Estimates, from a fitted model

# ML-estimated compression modulus [GPa]; ML-estimated mean atomic volume [Å³ per atom]; ML-estimated Debye temperature [kelvin]; ML-estimated highest phonon frequency [cm⁻¹]; ML-estimated enthalpy of formation [eV/atom]
CaAl2P 59 21 442 391 -0.68
Co4FeO8 162 10.0 505 670 -1.32
Li0.99Ni0.01 12.4 21 303 340 0.00
ZnBa3N 20.5 36 138 253 -0.43
Pr2Eu4O9 127 15.3 357 554 -3.53
YN12 16.5 15.7 266 2503 0.30
Zn2Ag3P 82 16.7 200 263 -0.11
Hf3TaMn8 158 14.3 354 317 -0.22
Sr2Pd 28.6 34 169 135 -0.44
FeSn2Ge14B2 89 18.8 330 504 0.03
La0.95Dy0.05O 125 17.2 349 382 -3.14
S0.95O0.05 9.3 26 183 735 -0.07
YbZn2Zr2 72 22 244 201 -0.29
YbSeF 78 18.7 258 298 -2.97
In2S0.6Se2.4 32.2 28 182 312 -0.64
P5S4 8.3 25 192 576 -0.19
K2Mg(GeO3)2 66 14.5 419 868 -2.26
Ta4Co3I6O28 66 13.7 312 913 -1.46
CsHoAs2 32.0 32 173 249 -1.02
Ta0.3P0.7Cl0.927 19.0 24 189 524 -0.96
Sb3SeCl 31.5 29 175 237 -0.30
Co2Ru2O7 191 10.3 476 688 -1.18
Sr2Eu2Ge4O13 100 14.0 374 873 -2.68
Sn6Ag7F31 38.5 14.8 224 611 -2.16